Estimates for ideal, clean interfaces

ML-r2SCAN+rVV10 run on ZrTe(10-10) [P-6m2] on top of BeO(10-10) [P6₃mc] (remark: this method failed a lab check: work of separation) finished: interfacial work of separation = 0.32 J m⁻²
ML-r2SCAN+rVV10 run on Nb₅Se₄(100) [I4/m] on top of VTc(110) [Pm-3m] finished: interfacial work of separation = 1.94 J m⁻²
ML-r2SCAN+rVV10 run on ZrB₁₂(111) [Fm-3m] on top of Na₃Sb(0001) [P6₃/mmc] (remark: this method failed a lab check: work of separation) finished: interfacial work of separation = 1.21 J m⁻²
ML-r2SCAN+rVV10 run on Ti₃InN(100) [Pm-3m] on top of AlAs(110) [F-43m] (remark: this method failed a lab check: work of separation) finished: interfacial work of separation = 1.99 J m⁻²
ML-r2SCAN+rVV10 run on film of Pt(111) on V-terminated V₃Si(111) (remark: this method has passed no lab check, and failed one on pairs that react) finished: interfacial work of separation = 5.32 J m⁻²
ML-r2SCAN+rVV10 run on PdS(001) [P4₂/m] on top of KZnF₃(100) [Pm-3m] finished: interfacial work of separation = 0.69 J m⁻²
ML-r2SCAN+rVV10 run on Al(100) [Fm-3m] on top of Ga₄GeO₈(20-1) [C2/m] (remark: this method failed a lab check: work of separation) finished: interfacial work of separation = 0.81 J m⁻²
ML-r2SCAN+rVV10 run on Nb(100) [Im-3m] on top of RuB₂(110) [Pmmn] finished: interfacial work of separation = 4.74 J m⁻²
ML-r2SCAN+rVV10 run on P-6m2 WC(10-10) on P4/mmm NbIr(101) finished: interfacial work of separation = 5.06 J m⁻²
ML-r2SCAN+rVV10 run on film of Na(110) on GaN(10−10) (remark: this method failed its lab check) finished: interfacial work of separation = 1.07 J m⁻²
ML-r2SCAN+rVV10 run on La₂O₃(110) [Ia-3] on top of PbS(110) [Fm-3m] finished: interfacial work of separation = 0.94 J m⁻²
ML-r2SCAN+rVV10 run on ScSi(001) [Cmcm] on top of Co₂MnSi(111) [Fm-3m] finished: interfacial work of separation = 3.75 J m⁻²
ML-r2SCAN+rVV10 run on Nb₂C(011) [Pnma] on top of NdOCl(001) [P4/nmm] (remark: this method failed a lab check: work of separation) finished: interfacial work of separation = 0.83 J m⁻²
ML-r2SCAN+rVV10 run on MgCu₂(100) [Fd-3m] on top of HoMg(110) [Pm-3m] finished: interfacial work of separation = 2.52 J m⁻²
ML-r2SCAN+rVV10 run on ZrSe₂(0001) [P-3m1] on top of Sr₄As₂O(001) [I4/mmm] finished: interfacial work of separation = 0.64 J m⁻²
ML-r2SCAN+rVV10 run on V₃Ge(100) [Pm-3n] on top of Cu₁₅Si₄(100) [I-43d] finished: interfacial work of separation = 3.72 J m⁻²
ML-r2SCAN+rVV10 run on ZrMo₂(100) [Fd-3m] on top of IrGe(001) [Pnma] finished: interfacial work of separation = 4.6 J m⁻²
ML-r2SCAN+rVV10 run on Mn₂Au(001) [I4/mmm] on top of LaSeF(10-10) [P6₃/mmc] (remark: this method failed a lab check: work of separation) finished: interfacial work of separation = 0.71 J m⁻²
ML-r2SCAN+rVV10 run on Nb₄O₅(100) [P4₂/nmc] on top of CdF₂(110) [Fm-3m] (remark: this method failed a lab check: work of separation) finished: interfacial work of separation = 2.42 J m⁻²
ML-r2SCAN+rVV10 run on LaGa₂(0001) [P6/mmm] on top of ScRh₃(111) [Pm-3m] finished: interfacial work of separation = 3.54 J m⁻²
ML-r2SCAN+rVV10 run on NiAl(110) [Pm-3m] on top of CuInSe₂(110) [I-42d] (remark: this method failed a lab check: work of separation) finished: interfacial work of separation = 1.26 J m⁻²
ML-r2SCAN+rVV10 run on P63/mmc Ru(0001) on Pnma SrV2O6(001) (remark: this method failed a lab check: work of separation) finished: interfacial work of separation = 1.54 J m⁻²
ML-r2SCAN+rVV10 run on ErMg(100) [Pm-3m] on top of NaF(100) [Fm-3m] (remark: this method failed a lab check: work of separation) finished: interfacial work of separation = 0.5 J m⁻²
ML-r2SCAN+rVV10 run on I4/mmm Pt2Si(101) on P-3m1 ZrTe2(0001) finished: interfacial work of separation = 1.32 J m⁻²
ML-r2SCAN+rVV10 run on NdHg(110) [Pm-3m] on top of Ag₂ZnSnS₄(001) [I-42m] (remark: this method failed a lab check: work of separation) finished: interfacial work of separation = 1.66 J m⁻²
ML-r2SCAN+rVV10 run on film of Cu(111) on LiCl(001) (remark: this method failed a lab check: a work of adhesion's change between two substrates) finished: interfacial work of separation = 0.37 J m⁻²
ML-r2SCAN+rVV10 run on Ca(111) [Fm-3m] on top of InSe(0001) [P6₃/mmc] (remark: this method failed a lab check: work of separation) finished: interfacial work of separation = 1.82 J m⁻²
ML-r2SCAN+rVV10 run on R-3m Bi3Se4(0001) on Pm-3m VTc(110) finished: interfacial work of separation = 2.58 J m⁻²
ML-r2SCAN+rVV10 run on I41/amd HfSiO4(100) on Pnma BaCeO3(010) finished: interfacial work of separation = 1.84 J m⁻²
ML-r2SCAN+rVV10 run on Mo₂N(001) [I4₁/amd] on top of LaAsTe(101) [Pnma] (remark: this method failed a lab check: work of separation) finished: interfacial work of separation = 1.46 J m⁻²
ML-r2SCAN+rVV10 run on InBi(001) [P4/nmm] on top of SrTe(100) [Fm-3m] (remark: this method failed a lab check: work of separation) finished: interfacial work of separation = 0.4 J m⁻²
ML-r2SCAN+rVV10 run on Cu₂GeTe₃(101) [Imm2] on top of K(111) [Im-3m] finished: interfacial work of separation = 1.03 J m⁻²